Machine-learning estimates, not calculations

At the surrogate r2SCAN+rVV10 level, Mo(100) on top of hexagonal NbN(10-10) shows a work of separation per unit area of 3.65 J/m². According to surrogate r2SCAN+rVV10, PbSe(110) on top of SrBi2O4(100) has a work of separation per unit area of 0.39 J/m². At the surrogate r2SCAN+rVV10 level, LaNi2(111) on top of Yb(100) shows a work of separation per unit area of 1.74 J/m². According to surrogate r2SCAN+rVV10, Pb2ZrTiO6(110) [perovskite (100)] on top of CaZrO3(010) has a work of separation per unit area of 2.91 J/m².